A fitted model's guesses for possibly hypothetical materials (not first-principles results):

compound	symmetry	system	functional	remark	result
VW5Mo6	Immm	-	ML-r2SCAN, from the Fermi surface	-	average unscreened plasma frequency 6.90 eV
C8H9BO5	No. 100	-	ML-r2SCAN	-	E_form -0.58 eV atom⁻¹
HgxCd1−xTe (x = 0.6875)/Hg0.25Cd0.75S0.0625Te0.9375 heterojunction grown on CdTe(001)	-	-	ML-HSE06 + SOC	this method failed a lab check	electron barrier from Hg0.6875Cd0.3125Te into Hg0.25Cd0.75S0.0625Te0.9375 0.43 eV
Al0.375Ga0.625As/MgS on Ge(110)	-	-	ML-HSE06 + SOC	this method failed a lab check	hole barrier from Al0.375Ga0.625As into MgS 2.49 eV
InSb covered by HfO1.71N0.19	-	-	ML-r2SCAN with hybrid band edges	a learned potential made the glass; this method failed a lab check	CBO (Hf1O1.71N0.19 relative to InSb) 3.01 eV
Fe–Ti–P metallic glass (69 at.% Fe, 11 at.% Ti and 20 at.% P)	-	-	ML-r2SCAN	a learned potential made the glass	formation energy -0.22 eV atom⁻¹
amorphous Si44N18C38 at 2.590 g/cm³	-	-	ML-r2SCAN+rVV10	a learned potential made the glass	formation energy -0.05 eV atom⁻¹
La3Rh7P2	No. 65	-	ML-r2SCAN	-	estimated band-gap energy 0.00 eV
a-Si-Mg-B-O-N (cation ratio Si:Mg:B = 51:30:19, N/(N+O) = 0.06)	-	-	ML-r2SCAN+rVV10	a learned potential made the glass	mass density ρ_m 2.50 g cm⁻³
SrRb2O2	No. 141	-	ML-r2SCAN	-	optical permittivity ε_opt 3.10
Er2InS	No. 63	-	ML-r2SCAN	-	bulk modulus K 81 GPa
Ca2HfO4	Imma	at 300 K	ML-r2SCAN	-	κ_lat without phonon-isotope scattering 10.1 W/(m K)
Cs3NaLi2In6S12	C2	-	ML-r2SCAN	-	bulk modulus K 25.7 GPa
Ag2MnGeS4	No. 33	-	ML-r2SCAN+rVV10	-	κ_L (avg., isotopically pure, 300 K, r2SCAN-BTE) 0.58 W/(m K)
ZnGa2Se4 (zinc gallium selenide)	No. 82	(1 0 1) surface	ML-RPBE	-	RPBE-calculated hydrogen adsorption energy ΔE_H* 0.73 eV
GaAs1−xSbx (x = 0.8125)/AlxGa1−xSb (x = 0.1875) heterojunction grown on InAs(001)	-	-	ML-HSE06 + SOC	this method failed a lab check	hole barrier from GaAs0.1875Sb0.8125 into Al0.1875Ga0.8125Sb 0.03 eV
K7SrLu2B15O30	No. 155	-	ML-r2SCAN	-	m_e* 0.62 m_e
AgGaGeF6	No. 5	-	ML-r2SCAN	-	estimated band-gap energy 3.32 eV
NbS/GaN(0001)	-	-	ML-r2SCAN	-	interface energy per unit area 0.95 J/m2
CaAu5/ZnO(0001)	-	-	ML-r2SCAN with HSE06 band edges	this method failed a lab check	Schottky barrier height for electrons -0.16 eV
GaIr2O6	No. 150	(10-10) surface	ML-RPBE	-	RPBE-calculated oxygen adsorption energy ΔE_O* 2.07 eV
Cr2CaCl8	No. 102	-	ML-r2SCAN+U+rVV10	-	m_e* 4.6 m_e
CuSi2AsP4	Cc	-	ML-r2SCAN	-	optical permittivity ε_opt 13.9
Co2O(PO4)	No. 141	-	ML-r2SCAN	-	free-carrier plasma frequency 1.09 eV
GaTi6N3	No. 11	-	ML-HSE06	-	estimated band-gap energy 0.00 eV
Na5MnHf2F15	Cmcm	-	ML-HSE06	-	estimated band-gap energy 5.78 eV
Si1−xGex (x = 0.84375)/MgS1−xSex (x = 0.0625) heterojunction grown on GaAs(001)	-	-	ML-HSE06 + SOC	this method failed a lab check	electron barrier from Si0.15625Ge0.84375 into MgS0.9375Se0.0625 0.41 eV
Pb3W2O9	R-3m	-	ML-GW (G0W0@r2SCAN)	-	estimated band-gap energy 3.77 eV
KCaWReO8	I41/a	-	ML-r2SCAN	-	m_h* 7.1 m_e
LaRh2SnCd	No. 129	-	ML-r2SCAN	-	modulus of elasticity in shear 25.9 GPa
AlRuGe	No. 129	(0 0 1) surface	ML-r2SCAN	-	work function Φ 4.49 eV
Bi2MnAcO8	No. 65	-	ML-r2SCAN	-	free-carrier plasma frequency 1.88 eV